Estimates for ideal, clean interfaces

- rock salt-structured LiCl(110)/Rh(111) interface: surrogate r2SCAN+rVV10 (remark: this method failed a lab check: a work of adhesion's change between two substrates) work of separation 0.66 J/m²
- tetragonal YB4(110) on an orthorhombic LaAsTe(100) substrate: surrogate r2SCAN+rVV10 (remark: this method failed a lab check: work of separation) work of separation 2.33 J/m²
- Fm-3m Ir(111) on P63mc CdS(0001)A: surrogate r2SCAN+rVV10 (remark: this method failed a lab check: work of separation) work of separation 2.01 J/m²
- hexagonal Ti2GaC(10-10) on a tetragonal Nb3B2(100) substrate: surrogate r2SCAN+rVV10 work of separation 2.91 J/m²